Surrogate-model predictions for possibly hypothetical materials (not calculations):

ML-r²SCAN predicts that the (001) facet of Zr7S12 in P-1 has a WF of 4.39 eV.
ML-r2SCAN with HSE06 band edges predicts that Se on Na's site in Na2HfSe2S in C2/m (in the growth that favours it most) (remark: further charges may be stable) has a defect formation enthalpy with the Fermi energy at midgap of 1.30 eV.
an ML model of a dielectric-dependent hybrid+SOC predicts that a KSbO3/KxNa1−xNbO3 (x = 0.5) heterostructure grown on KSbO3(001) (remark: this method failed a lab check) has a valence band discontinuity ΔEv (positive if higher in KSbO3) of -0.39 eV.
ML-r2SCAN+rVV10 with HSE06 band edges gives AlN(10−10) covered by Ni(001) an n-type Schottky barrier height of 3.22 eV.